* F8K2Mn2Pb (#8): ML-HSE electronic permittivity 2.4
* Hf2KO12Sb3 (#167): ML-r²SCAN electronic permittivity by r2SCAN 3.1